Estimates, from a fitted model

Columns: ML-estimated second-order elastic constant C12 [GPa]; ML-estimated heat conductivity [W/(m K)]; ML-estimated bulk modulus [GPa]; ML-estimated T_m [K]; ML-estimated heat of formation [eV/at.]
yttrium zirconate pyrochlore | 103 2.18 167 2528 -3.8
Fm-3m KCsF2 | 14.6 1.27 28.3 1007 -2.9
LaAu$_{0.9613}$Pd$_{0.0297}$Sb$_2$ | 62 15.2 75 1394 -0.8
Ge$_2$MoC$_3$ | 123 32.5 182 1736 0.10
Ni$_{0.42}$Mn$_{2.58}$Sn | 53 6.5 77 1274 -0.11
YbVS$_4$ | 24.3 1.90 55 1370 -1.3
I-42m Cs3PO4 | 19.9 0.88 33.3 1196 -2.4
GdNi3.93Cu1.07 | 100 31.2 143 1591 -0.28
GeB$_2$Mo$_5$ | 163 22.0 272 2367 -0.36
Pt8W | 219 22.7 282 1875 -0.13
Cs3P2Cl9 | 7.7 0.51 11.8 733 -1.5
Nb$_{0.59}$Mo$_{0.41}$ | 144 90 208 2440 -0.11
Fm-3m CsKI2 | 4.76 1.11 11.3 874 -1.7
Pm$\bar{3}$m PbMg$_{0.1}$Nb$_{0.9}$O$_3$ | 83 1.56 110 1441 -2.3
P6/mmm Pr$_{0.55}$Y$_{0.45}$Cu$_2$ | 66 20.8 73 1114 -0.24
Ti0.67V0.33 | 97 15.1 114 1651 -0.01
Hf3Al4C6 | 122 25.4 198 2538 -0.69
Nb$_{0.7}$Mo$_{0.3}$ | 146 66 199 2409 -0.08
Ti$_{0.17}$V$_{0.83}$ | 120 16.0 146 1794 -0.04
Fm$\bar{3}$m Cu$_2$MnGa | 102 47.1 108 1182 -0.12
Al$_{0.736}$Ga$_{0.064}$Co$_{6.32}$W$_{0.88}$ | 169 19.3 209 1532 -0.09
Fe$_{0.45}$Mn$_{0.55}$ | 85 14.3 122 1478 -0.03
SrYCuFeO$_5$ | 133 4.51 118 1780 -2.5
SmIr$_2$Ga$_2$N | 135 8.2 190 1711 -0.8